Estimates, from a fitted model

# ML-estimated ΔH_f [eV atom⁻¹]; ML-estimated maximum zone-centre phonon frequency [cm-1]
CaMo2F12 is -2.85, 750
Cs2NiH4 is -0.26, 1800
W3C is -0.04, 610
Mn2Ti4HgGa2S16 is -1.09, 430
Sb7Ir3 is -0.43, 230
PdBr4 is -0.26, 280
Gd7Sn2 is -0.53, 130
Cr3As is -0.25, 310
Cu8SnTe6 is -0.17, 210
Tl3BiS4 is -0.33, 310
Ge4Te7F2 is -0.53, 320
Fe3AsO7 (P-1) is -1.61, 910
Ti2FePd is -0.41, 280
Rb3GaCl6 (No. 14) is -1.98, 330
NiRh2O4 is -1.04, 630
AgCS0.1N0.9O is -0.26, 2200